Estimated by a model fitted to DFT

Task: estimate the ML-r2SCAN+rVV10 result for NiAl(110) (Pm$\bar{3}$m)/KPrS$_2$(10$\bar{1}$4) (R$\bar{3}$m) (remark: this method failed a lab check: work of separation).
Answer: work of separation 0.9 J m⁻²

Task: estimate the ML-r2SCAN+rVV10 result for Sr(10$\bar{1}$1) (P6$_3$/mmc)/Re(0001) (P6$_3$/mmc).
Answer: work of separation 2.2 J m⁻²

Task: estimate the ML-r2SCAN+rVV10 result for Rb$_2$TeCl$_6$(100) (Fm$\bar{3}$m)/Se(10$\bar{1}$0) (P3$_1$21).
Answer: work of separation 0.2 J m⁻²

Task: estimate the ML-r2SCAN+rVV10 result for RuAl(110) in contact with Nb$_2$O$_5$(111) (remark: this method failed a lab check: a work of adhesion's change between two substrates).
Answer: work of separation 1.4 J m⁻²

Task: estimate the ML-r2SCAN+rVV10 result for Ag(001) on NiSi(210) (MnP structure) (remark: this method has passed no lab check, and failed one on pairs that react).
Answer: work of separation 2.2 J m⁻²

Task: estimate the ML-r2SCAN+rVV10 result for Ni(001) in contact with MoO$_2$(100) (remark: this method has passed no lab check, and failed one on pairs that react).
Answer: work of separation 2.3 J m⁻²

Task: estimate the ML-r2SCAN+rVV10 result for Fm-3m LaMg3(110) on Fm-3m Pb(111).
Answer: work of separation 1.5 J m⁻²

Q: What does ML-r2SCAN+rVV10 give for Pt(111) (Fm$\bar{3}$m)/ZnSe(111)A (F$\bar{4}$3m) (remark: this method failed a lab check: work of separation)?
A: The work of separation is 1.4 J m⁻².

Q: What does ML-r2SCAN+rVV10 give for VIr$_3$(100) (Pm$\bar{3}$m)/Pt(111) (Fm$\bar{3}$m)?
A: The work of separation is 5.7 J m⁻².

Task: estimate the ML-r2SCAN+rVV10 result for Na(111) (Im$\bar{3}$m)/RbDyO$_2$(0001) (R$\bar{3}$m) (remark: this method failed a lab check: work of separation).
Answer: work of separation 0.5 J m⁻²

Task: estimate the ML-r2SCAN+rVV10 result for Cu(001) in contact with PtCoO$_2$(01$\bar{1}$2) (remark: this method has passed no lab check, and failed one on pairs that react).
Answer: work of separation 2.4 J m⁻²

Task: estimate the ML-r2SCAN+rVV10 result for WC(10$\bar{1}$1) (P$\bar{6}$m2)/CrB(010) (Cmcm).
Answer: work of separation 4.9 J m⁻²